Estimates for ideal, clean interfaces

Crystal  Theory  Remark  Interface separation energy [J/m^2]
P63/m Nb3Se4(10-10) on R-3 Mo3Te4(01-12)  ML-estimated r2SCAN+rVV10  -  1.15
cubic antiperovskite Ca3PN(110) grown on monoclinic MgWO4(010)  ML-estimated r2SCAN+rVV10  -  0.74
cubic LaPb3(110) grown on tetragonal CdSnAs2(110)  ML-estimated r2SCAN+rVV10  this method failed a lab check: work of separation  1.14
cubic TiC(100) grown on monoclinic MgWO4(010)  ML-estimated r2SCAN+rVV10  this method failed a lab check: work of separation  0.58
fcc Pb(111) grown on wurtzite-stannite Cu2MgSiSe4(110)  ML-estimated r2SCAN+rVV10  this method failed a lab check: work of separation  0.39
hexagonal BeO(10-10) grown on tetragonal TlInTe2(110)  ML-estimated r2SCAN+rVV10  -  0.33
F-43m GaAs(100) on P-4m2 AlInP2(001) [zincblende (100)]  ML-estimated r2SCAN+rVV10  -  2.15
tetragonal CoSn2(110) grown on orthorhombic YFeO3(110)  ML-estimated r2SCAN+rVV10  this method failed a lab check: work of separation  1.33